Approximate values from a learned model for possibly hypothetical materials:

According to ML-r²SCAN+rVV10 with HSE06 band edges, the tetragonal YSi2(001)/high-temperature BaSiO3(001) interface (remark: this method failed a lab check) has an electron barrier height of 1.95 eV.
According to ML-r²SCAN+rVV10 with HSE06 band edges, the 3C-Ag(110)/α-Li2O(111) interface (remark: this method failed a lab check) has an electron barrier height of 4.27 eV.
According to ML-r²SCAN+rVV10 with HSE06 band edges, Fm-3m TiN(100) on Fm-3m BaO(100) (remark: this method failed a lab check) has an electron barrier height of -0.01 eV.
According to ML-r²SCAN+rVV10 with HSE06 band edges, the orthorhombic Ag3Sn(100)/tetragonal Ga2Te5(121) interface (remark: this method failed a lab check) has an electron barrier height of 0.69 eV.
At the ML-r²SCAN+rVV10 with HSE06 band edges level, the hexagonal MoP(0001)/orthorhombic AlInN2(110) [wurtzite (10-10)] interface (remark: this method failed a lab check) shows an electron barrier height of 0.25 eV.
At the ML-r²SCAN+rVV10 with HSE06 band edges level, the face-centered cubic Pd(100)/SiC(110) (F-43m) interface (remark: this method failed a lab check) shows an electron barrier height of 0.86 eV.
According to ML-r²SCAN+rVV10 with HSE06 band edges, the face-centered cubic Th(110)/t-HfO2(001) interface (remark: this method failed a lab check) has an electron barrier height of 1.38 eV.
According to ML-r²SCAN+rVV10 with HSE06 band edges, the tetragonal Hf3Si2(100)/trigonal CaMg2As2(0001) interface (remark: this method failed a lab check) has an electron barrier height of 0.54 eV.
At the ML-r²SCAN+rVV10 with HSE06 band edges level, Immm V3B4(110) on F-43m ScPtSb(100) (remark: this method failed a lab check) shows an electron barrier height of 0.88 eV.
At the ML-r²SCAN+rVV10 with HSE06 band edges level, the cubic Ba3SnO(110)/YAuPt(100) (F-43m) interface (remark: this method failed a lab check) shows an electron barrier height of 0.52 eV.
At the ML-r²SCAN+rVV10 with HSE06 band edges level, the L12 VRh3(110)/post-perovskite CaPtO3(110) interface (remark: this method failed a lab check) shows an electron barrier height of 2.02 eV.
According to ML-r²SCAN+rVV10 with HSE06 band edges, P63/mmc Ti3AlC2(0001) on I-42d CuGaTe2(103) (remark: this method failed a lab check) has an electron barrier height of 0.71 eV.